Surrogate-model predictions

Q: What does ML-r2SCAN+rVV10 give for Fd-3m MgSc2S4(110) on Fm-3m CsF(110)?
A: The W$_{sep}$ is 0.8 J m⁻².

Q: What does ML-r2SCAN+rVV10 give for hexagonal lanthanum(0001) grown on cubic cesium tellurium chloride (111) (remark: this method failed a lab check: work of separation)?
A: The W$_{sep}$ is 1.73 J m⁻².

Q: What does ML-r2SCAN+rVV10 give for tetragonal titanium hydride (101) grown on orthorhombic RuGa$_2$(001) (remark: this method failed a lab check: work of separation)?
A: The W$_{sep}$ is 2.47 J m⁻².

Q: What does ML-r2SCAN+rVV10 give for the interface between barium(110) and ditungsten carbide (111) (ζ-Fe2N structure) (remark: this method has passed no lab check, and failed one on pairs that react)?
A: The W$_{sep}$ is 2.01 J m⁻².